compound; method; φ_Bn [eV]
BaF2(111) covered by Ru(0001); ML-r²SCAN+rVV10 with HSE06 band edges; 3.4
In(101) on Y2Si2O7(110) (thortveitite structure); ML-r²SCAN+rVV10 with HSE06 band edges; 2.2
LiYF4(112) covered by Ru(0001); ML-r²SCAN+rVV10 with HSE06 band edges; 4.2
BaSO4(001) covered by Y(0001); ML-r²SCAN+rVV10 with HSE06 band edges; 2.1
tetragonal zirconia-structured ZrO2(001) covered by Rh(001); ML-r²SCAN+rVV10 with HSE06 band edges; 1.8
NiAl(110) on NaTaO3(010) (orthorhombic perovskite structure); ML-r²SCAN+rVV10 with HSE06 band edges; 0.3
Sc2Si2O7(111) covered by Pb(001); ML-r²SCAN+rVV10 with HSE06 band edges; 2.1
K(110) on Sc2Si2O7(110) (thortveitite structure); ML-r²SCAN+rVV10 with HSE06 band edges; 0.8
rutile-structured TiO2(100) covered by Cu(111); ML-r²SCAN+rVV10 with HSE06 band edges; 0.3
AlF3(01−12) covered by AgMg(110); ML-r²SCAN+rVV10 with HSE06 band edges; 2.0
Rh(111) on Li3PO4(010) (lithiophosphate structure); ML-r²SCAN+rVV10 with HSE06 band edges; 4.5
BaO-terminated BaZrO3(001) covered by Cd(0001); ML-r²SCAN+rVV10 with HSE06 band edges; 1.8
corundum-structured In2O3(11−20) covered by Rh(001); ML-r²SCAN+rVV10 with HSE06 band edges; -0.2
β-gallia-structured Ga2O3(010) covered by W(110); ML-r²SCAN+rVV10 with HSE06 band edges; 0.6
PbWO4(001) covered by Rh(001); ML-r²SCAN+rVV10 with HSE06 band edges; 1.9
Al2SiO5(101) covered by Bi(0001); ML-r²SCAN+rVV10 with HSE06 band edges; 2.7
KTaO3(110) covered by Zn(0001); ML-r²SCAN+rVV10 with HSE06 band edges; -0.5
BaF2(111) covered by Pt(111); ML-r²SCAN+rVV10 with HSE06 band edges; 4.6
LaScO3(001) covered by Li(110); ML-r²SCAN+rVV10 with HSE06 band edges; 1.3
KMgF3(110) covered by Ca(001); ML-r²SCAN+rVV10 with HSE06 band edges; 1.8
Tl(0001) on LaInO3(001) (orthorhombic perovskite structure); ML-r²SCAN+rVV10 with HSE06 band edges; 1.5
LaPO4(010) covered by TiN(001); ML-r²SCAN+rVV10 with HSE06 band edges; 2.2
Mg(0001) on NaCl(001) (rock salt structure); ML-r²SCAN+rVV10 with HSE06 band edges; 2.6
Ta2O5(110) covered by Rh(111); ML-r²SCAN+rVV10 with HSE06 band edges; 2.1
LiGaO2(100) covered by Co(0001); ML-r²SCAN+rVV10 with HSE06 band edges; 1.7
Re(0001) on Sr-ended SrZrO3(101) (orthorhombic perovskite structure); ML-r²SCAN+rVV10 with HSE06 band edges; 1.7
WO3(001) covered by Tl(0001); ML-r²SCAN+rVV10 with HSE06 band edges; 0.3
BeAl2O4(100) covered by V(110); ML-r²SCAN+rVV10 with HSE06 band edges; 4.2
diamond-structured C(001) covered by Mo(110); ML-r²SCAN+rVV10 with HSE06 band edges; 4.3
PbO(001) covered by Pd(001); ML-r²SCAN+rVV10 with HSE06 band edges; 0.9
La(111) on BaF2(110) (fluorite structure); ML-r²SCAN+rVV10 with HSE06 band edges; 1.8
Cr(110) on CaMoO4(001) (scheelite structure); ML-r²SCAN+rVV10 with HSE06 band edges; 0.6